Estimated by a model fitted to DFT

With ML-DFT-HSE06, we obtain for substitutional Mg on the Cd site complexed with a Cd monovacancy in zinc-blende cadmium telluride a pair binding energy (Fermi level at the conduction band minimum, positive means attraction) of 0.04 eV.
With surrogate DFT-HSE06, we obtain for substitutional W on the C site complexed with a Si monovacancy in 4H-silicon carbide (space group P6$_3$mc) (remark: shallow levels aren't counted) a donor level (+/0) above E$_v$ of 1.14 eV.
With ML-predicted DFT-HSE06, we obtain for substitutional Al on the Mo site complexed with substitutional Nb on the Mo site in molybdenite (molybdenum disulfide) (space group P6$_3$/mmc) (remark: shallow levels aren't counted) a triple acceptor level (2−/3−) above E$_v$ of 0.94 eV.
Calculations on substitutional B on the Si site complexed with a Si monovacancy in low quartz (silica) with surrogate DFT-HSE06 (remark: shallow levels aren't counted) yield a donor level (+/0) above E$_v$ of 0.7 eV.